Predictions of a model fitted to DFT for real and hypothetical materials

crystal  symmetry  theory  WF [eV]
TiFe<sub>5</sub>Co<sub>6</sub> (0 1 0)  Cmmm, #65  ML-DFT (r2SCAN)  4.8